Surrogate-model predictions

According to estimated r2SCAN, Na_C with a neighbouring V_C, q = +1 in SiC (3C) has an activation energy for migration of 5.04 eV.